a-Ge39Y33Se19Zn9 by ML-DFT (r2SCAN) (remark: a learned potential made the glass) => εs 19.9
amorphous In65Si29Sn6 oxide by ML-DFT (r2SCAN) (remark: a learned potential made the glass) => εs 12.2
amorphous Si58P21Na12Ba9 oxide by ML-DFT (r2SCAN) (remark: a learned potential made the glass) => εs 5.34
a-GeO2-Ga2O3 (molar ratio 85.7:14.3) by ML-DFT (r2SCAN) (remark: a learned potential made the glass) => εs 7.03
a-In2O3-SiO2-Nb2O5 (molar ratio 48.4:43.8:7.8) by ML-DFT (r2SCAN) (remark: a learned potential made the glass) => εs 12.9
a-Si0.6C0.06N0.17H0.17 (density 2.401 g/cm³) by ML-DFT (r2SCAN) (remark: a learned potential made the glass) => εs 13.6
a-SiO2-Y2O3-WO3 (molar ratio 54.3:15.6:30.1) by ML-DFT (r2SCAN) (remark: a learned potential made the glass) => εs 8.4
a-Nb2O5-CaO-B2O3 (molar ratio 30.1:49.6:20.3) by ML-DFT (r2SCAN) (remark: a learned potential made the glass) => εs 14.0
amorphous Zr89Ge11 oxide by ML-DFT (r2SCAN) (remark: a learned potential made the glass) => εs 21.9
a-Si42Sb24Te22Se12 by ML-DFT (r2SCAN) (remark: a learned potential made the glass) => εs 16.8
amorphous Si69Lu18B13 oxynitride with 32% N by ML-DFT (r2SCAN) (remark: a learned potential made the glass) => εs 7.13
a-S59Sb34Ge7 by ML-DFT (r2SCAN) (remark: a learned potential made the glass) => εs 16.5
a-HfO2-SiO2-TiO2 (28 mol% SiO2 and 8 mol% TiO2, balance HfO2) by ML-DFT (r2SCAN) (remark: a learned potential made the glass) => εs 13.5
amorphous Hf68Sc18Mg14 oxide by ML-DFT (r2SCAN) (remark: a learned potential made the glass) => εs 18.7
a-ZrO2-HfO2-Al2O3 (molar ratio 53.6:37.2:9.3) by ML-DFT (r2SCAN) (remark: a learned potential made the glass) => εs 19.8
amorphous Si56Sb44 oxide by ML-DFT (r2SCAN) (remark: a learned potential made the glass) => εs 7.48